Machine-learning estimates, not calculations

{"formula": "HfO2", "case": "Fe in interstitial configuration with charge +3, monoclinic", "xc": "estimated r2SCAN", "activation energy for migration [eV]": 3.34}
{"formula": "Ti", "sg": "P63/mmc", "case": "vacancy-mediated lithium diffusion, hcp, on Ti's site, paired with a vacancy of Ti", "xc": "ML-r2SCAN", "migration barrier [eV]": 0.79}